Machine-learning estimates, not calculations

P63/mmc Co(10-11) on Pm-3m HoHg(111) was studied in ML-r2SCAN+rVV10, where its work of separation equals 3.04 J/m².

Within ML-r2SCAN+rVV10, cubic ScB₁₂(110)/tetragonal CdZnTe₂(100) [zincblende (110)] (remark: this method failed a lab check: work of separation) is found to have a work of separation of 1.34 J/m².

Within ML-r2SCAN+rVV10, tetragonal TiAl(101)/hcp Os(0001) is found to have a work of separation of 5.69 J/m².

hexagonal Zn(0001)/anti-PbCl2-type Cs₂S(101) was studied in ML-r2SCAN+rVV10 (remark: this method failed a lab check: work of separation), where its work of separation equals 0.51 J/m².

Within ML-r2SCAN+rVV10, hexagonal MoC(101̄0)/rhombohedral CuInO₂(011̄2) (remark: this method failed a lab check: work of separation) is found to have a work of separation of 1.89 J/m².

cubic HoTl(111)/hexagonal TaB₂(101̄2) was studied in ML-r2SCAN+rVV10, where its work of separation equals 3.12 J/m².

cubic ZrB₁₂(111)/rhombohedral MgB₉N(0001) was studied in ML-r2SCAN+rVV10 (remark: this method failed a lab check: work of separation), where its work of separation equals 5.61 J/m².

Within ML-r2SCAN+rVV10, bcc V(110)/tetragonal RbAlF₄(100) (remark: this method failed a lab check: work of separation) is found to have a work of separation of 0.57 J/m².

Within ML-r2SCAN+rVV10, Im-3m Ta(111) on I-42d MgGeP2(001) (remark: this method failed a lab check: work of separation) is found to have a work of separation of 3.88 J/m².

P63/mcm Zr5Si3(10-10) on P63/mcm Hf5Si3(10-10) was studied in ML-r2SCAN+rVV10, where its work of separation equals 4.99 J/m².

rhombohedral Bi(0001)/trigonal Pd₃P₂S₈(0001) was studied in ML-r2SCAN+rVV10 (remark: this method failed a lab check: work of separation), where its work of separation equals 0.15 J/m².

orthorhombic LaOS(111)/trigonal SnS₂(0001) was studied in ML-r2SCAN+rVV10, where its work of separation equals 0.5 J/m².